PbZr<sub>x</sub>Sn<sub>1−x</sub>O<sub>3</sub> (x = 0.75)/CaSnO<sub>3</sub> interface, coherently strained to (001)-oriented Pb<sub>0.5</sub>Ca<sub>0.5</sub>TiO<sub>3</sub> by an ML model of a dielectric-dependent hybrid with spin–orbit coupling (remark: this method failed a lab check) => conduction band offset of CaSnO<sub>3</sub> with respect to PbZr<sub>0.75</sub>Sn<sub>0.25</sub>O<sub>3</sub> 0.5 eV
YInO3/PbSnO3 on PbHf0.75Sn0.25O3(001) by an ML model of a dielectric-dependent hybrid with spin–orbit coupling (remark: this method failed a lab check) => conduction band offset of PbSnO<sub>3</sub> with respect to YInO<sub>3</sub> -1.2 eV